Neural-network predictions for real and hypothetical materials (not calculations).

With ML-DFT-r2SCAN, we obtain for Ca$_5$(BO$_3$)$_3$Cl in C222$_1$ a maximum longitudinal piezoelectric coefficient e$_{33}$* of 0.32 C/m².